ML-r2SCAN predicts that cubic ordered Mg0.25Zn0.75Ag (space group No. 229) has an estimated E_gap of 0.00 eV. ML-r2SCAN+rVV10 predicts that trigonal SrLaZr5Au6 (space group No. 164) has an estimated E_gap of 0.00 eV. ML-r2SCAN predicts that rhombohedral La2CrAuC (space group No. 146) has an estimated E_gap of 0.00 eV. ML-r2SCANh gives cubic FrMgPO4·6H2O (space group No. 216) an estimated E_gap of 6.18 eV. ML-r2SCAN+rVV10 predicts that hexagonal Er2TiSi3 (space group No. 194) (remark: 4f levels left out) has an estimated E_gap of 0.00 eV. ML-r2SCAN+rVV10 gives K2AgCl4 (space group P4/mmm) an estimated E_gap of 0.62 eV. ML-r2SCAN predicts that monoclinic Pt3Ga2As (space group No. 6) has an estimated E_gap of 0.00 eV. ML-PBEsol predicts that monoclinic Cs2Pd3Pt7Si5 (space group No. 5) has an estimated E_gap of 0.00 eV. ML-r2SCAN gives Zn12InHfSn4O7N11 (space group Pc) an estimated E_gap of 0.76 eV. ML-r2SCAN predicts that trigonal Ba5YHfGa4Rh4 (space group No. 156) has an estimated E_gap of 0.00 eV. ML-r2SCAN+rVV10 gives orthorhombic KThAuSe3 (space group No. 63) an estimated E_gap of 1.96 eV. ML-r2SCAN gives monoclinic Ca2Pd2Au (space group No. 15) an estimated E_gap of 0.00 eV.